Estimates, from a fitted model

Meanwhile, the ML-estimated Young modulus of Tb₃AuO₆ is 210 GPa. Worth remembering: HfNi0.06Co0.94Sb has an ML-estimated Young's modulus of 250 GPa.